Ni2(TeO4)(OH)2 (C2/c); ML-r2SCAN; hole effective mass mp* 4.5 m0
LiNb10CuO16 (P21/c); ML-r2SCAN; hole effective mass mp* 4.8 m0
Cs2PuSe3 (P21/m); ML-r²SCAN+rVV10; hole effective mass mp* 2.05 m0
Cs3AgMg2Cl8 (P1); ML-r²SCAN+rVV10; hole effective mass mp* 8.4 m0
Cs4HfZnBi2Te2 (Pccm); ML-r2SCAN; hole effective mass mp* 0.68 m0
RbLiThCl6 (P-31c); ML-r²SCAN+rVV10; hole effective mass mp* 14.7 m0
Ge2Bi3At5 (I-43m); ML-r²SCAN+rVV10; hole effective mass mp* 1.28 m0
Ba6RhIr2Br3 (C2/m); ML-r²SCAN+rVV10; hole effective mass mp* 2.32 m0